At the ML-r²SCAN+rVV10 level, CuZn(110) bonded to NbN(110) (remark: this method failed a lab check) shows a work of separation of 2.73 J/m^2. At the ML-DFT (r2SCAN) level, a neutral H monovacancy (VH) in Nb₁₆Mg₃H₂₃ (No. 65) (H-rich) shows an E_form of 0.68 eV. At the ML-DFT (r2SCAN) level, paired H-on-C and C-on-H antisites in C₄H₁₂N₁₀O₈ (No. 146) (charge: 0) shows a formation energy of a close antisite pair of 1.02 eV. At the ML-r²SCAN, from the Fermi surface level, Ni₈YCaC₂ (No. 191) shows a mean plasma frequency of 2.82 eV.